A fitted model's guesses for materials that may not exist

compound	space group	theory	result
KNa₉Yb₃Zn₄P₉	I4₁/amd	ML-r2SCAN meta-GGA	electronic permittivity by r2SCAN 8
SbO(AsO4)	C2/c	ML-HSE06 hybrid DFT	electronic permittivity 3.2